crystal, theory, remark, effective work function [eV]
a-ZrO2 covered by YTa, ML-DFT-r2SCAN, a learned potential made the glass; this method failed a lab check, 3.6
a-HfO2 covered by Ca3Mo, ML-DFT-r2SCAN, a learned potential made the glass; this method failed a lab check, 3.3
a-Al2O3 covered by crystalline TaC, ML-DFT-r2SCAN, a learned potential made the glass; this method failed a lab check, 3.8
"a-HfO2 covered by largely disordered LaRe, with 2 O/nm² at the interface", ML-DFT-r2SCAN, a learned potential made the glass; this method failed a lab check, 3.3